Neural-network predictions for possibly hypothetical materials

crystalline Zr3AlN4 on amorphous ZrO2 with 4.5 O/nm² between them / ML-r2SCAN meta-GGA (remark: a learned potential made the glass) / unrelaxed work of separation 5.50 J/m²
a-ZrO2 with a crystalline NbZrN2 overlayer / ML-r2SCAN meta-GGA (remark: a learned potential made the glass) / unrelaxed work of separation 2.41 J/m²
Sc3Os on amorphous Al2O3 with 4.5 O/nm² between them / ML-r2SCAN meta-GGA (remark: a learned potential made the glass) / unrelaxed work of separation 3.28 J/m²
a-ZrO2 with a crystalline Ru3Pt overlayer, with 4.5 interfacial O atoms per nm² / ML-r2SCAN meta-GGA (remark: a learned potential made the glass) / unrelaxed work of separation 1.84 J/m²
a-ZrO2 with an OsRe overlayer / ML-r2SCAN meta-GGA (remark: a learned potential made the glass) / unrelaxed work of separation 2.60 J/m²
a-Al2O3 with a crystalline TaNb overlayer / ML-r2SCAN meta-GGA (remark: a learned potential made the glass) / unrelaxed work of separation 3.25 J/m²
a-ZrO2 with a Cu3Cr overlayer / ML-r2SCAN meta-GGA (remark: a learned potential made the glass) / unrelaxed work of separation 1.50 J/m²
a-HfO2 with a Cd3Bi overlayer, with 4.5 interfacial O atoms per nm² / ML-r2SCAN meta-GGA (remark: a learned potential made the glass) / unrelaxed work of separation 2.62 J/m²
a-Al2O3 with a Cd3Zr overlayer / ML-r2SCAN meta-GGA (remark: a learned potential made the glass) / unrelaxed work of separation 0.87 J/m²
a-ZrO2 with an Y3Bi overlayer / ML-r2SCAN meta-GGA (remark: a learned potential made the glass) / unrelaxed work of separation 3.75 J/m²
BeLa on amorphous HfO2 / ML-r2SCAN meta-GGA (remark: a learned potential made the glass) / unrelaxed work of separation 3.00 J/m²
a-HfSiO4 with a Re3Mo overlayer / ML-r2SCAN meta-GGA (remark: a learned potential made the glass) / unrelaxed work of separation 1.74 J/m²
a-HfSiO4 with an Ir3Ag overlayer / ML-r2SCAN meta-GGA (remark: a learned potential made the glass) / unrelaxed work of separation 0.69 J/m²
crystalline AgIr on amorphous ZrO2 / ML-r2SCAN meta-GGA (remark: a learned potential made the glass) / unrelaxed work of separation 1.10 J/m²
a-Al2O3 with a crystalline HfTaN2 overlayer, with 4.5 interfacial O atoms per nm² / ML-r2SCAN meta-GGA (remark: a learned potential made the glass) / unrelaxed work of separation 4.54 J/m²
Re3Pb on amorphous Al2O3 with 4.5 O/nm² between them / ML-r2SCAN meta-GGA (remark: a learned potential made the glass) / unrelaxed work of separation 1.37 J/m²
Zr3Lu on amorphous ZrO2 / ML-r2SCAN meta-GGA (remark: a learned potential made the glass) / unrelaxed work of separation 4.31 J/m²
a-ZrO2 with a LaSr overlayer / ML-r2SCAN meta-GGA (remark: a learned potential made the glass) / unrelaxed work of separation 3.36 J/m²
a-ZrO2 with a largely disordered Zn3Nb overlayer, with 4.5 interfacial O atoms per nm² / ML-r2SCAN meta-GGA (remark: a learned potential made the glass) / unrelaxed work of separation 3.27 J/m²
a-Al2O3 with a TiHf overlayer / ML-r2SCAN meta-GGA (remark: a learned potential made the glass) / unrelaxed work of separation 4.08 J/m²
a-ZrO2 with a TaV overlayer / ML-r2SCAN meta-GGA (remark: a learned potential made the glass) / unrelaxed work of separation 3.86 J/m²
Zr3Ti on amorphous HfO2 / ML-r2SCAN meta-GGA (remark: a learned potential made the glass) / unrelaxed work of separation 3.86 J/m²
a-Al2O3 with a largely disordered PbTi overlayer, with 4.5 interfacial O atoms per nm² / ML-r2SCAN meta-GGA (remark: a learned potential made the glass) / unrelaxed work of separation 2.38 J/m²
a-ZrO2 with a MnNi overlayer / ML-r2SCAN meta-GGA (remark: a learned potential made the glass) / unrelaxed work of separation 2.05 J/m²
a-ZrO2 with an Ir3Ni overlayer, with 4.5 interfacial O atoms per nm² / ML-r2SCAN meta-GGA (remark: a learned potential made the glass) / unrelaxed work of separation 2.20 J/m²
a-ZrO2 with an AuLa overlayer, with 2 interfacial O atoms per nm² / ML-r2SCAN meta-GGA (remark: a learned potential made the glass) / unrelaxed work of separation 3.63 J/m²
a-HfO2 with a MoNb overlayer / ML-r2SCAN meta-GGA (remark: a learned potential made the glass) / unrelaxed work of separation 2.83 J/m²
a-ZrO2 with a Co3Ru overlayer / ML-r2SCAN meta-GGA (remark: a learned potential made the glass) / unrelaxed work of separation 2.03 J/m²
a-Al2O3 with a crystalline Hf3Au overlayer / ML-r2SCAN meta-GGA (remark: a learned potential made the glass) / unrelaxed work of separation 3.69 J/m²
crystalline Ta on amorphous HfSiO4 with 2 O/nm² between them / ML-r2SCAN meta-GGA (remark: a learned potential made the glass) / unrelaxed work of separation 2.11 J/m²
a-ZrO2 with a crystalline W3Au overlayer / ML-r2SCAN meta-GGA (remark: a learned potential made the glass) / unrelaxed work of separation 2.86 J/m²
a-Al2O3 with a crystalline NbZrN2 overlayer / ML-r2SCAN meta-GGA (remark: a learned potential made the glass) / unrelaxed work of separation 1.16 J/m²